According to ML-r2SCAN with HSE06 band edges, a S-on-Hg antisite defect in ordered Mg0.75Hg0.25S (P-43m) (in the growth that favours it most) (remark: further charges may be stable) has a defect formation energy with EF halfway between the VBM and CBM of 2.26 eV.